ML-r2SCAN meta-GGA predicts that Ge$_{0.22}$As$_{0.13}$Te$_{0.2}$Se$_{0.45}$ glass (remark: a learned potential made the glass) has a static dielectric constant of 12.1. ML-HSE06 hybrid DFT gives AcZnIO$_6$ (P1) a high-frequency relative permittivity of 3.40. ML-RPBE gives the (110) surface plane of manganese(IV) oxide (Pnnm) an E$_{ads}$(N) from RPBE of 1.94 eV. ML-r2SCAN meta-GGA predicts that ScGa deposited on c-BN(110) has an interfacial energy of 2.13 J/m^2.